ML-r2SCAN gives YZnO₂F (space group R3) an estimated Eg of 3.55 eV.

ML-r2SCAN gives Y₂Sc₃Pd₂ (space group C2/m) an estimated Eg of 0.00 eV.

ML-r2SCAN gives Ra₃Sr₃Pt₄Pb₆O₂₄ (space group Fm-3m) an estimated Eg of 0.00 eV.

ML-r2SCAN gives Hf₃Zn₆In₃N₁₁ (space group P4/nmm) an estimated Eg of 0.41 eV.